C32H40N2O4 [#1], (-221) surface plane by ML-r2SCAN+rVV10 -> surface energy γ 0.1 J/m^2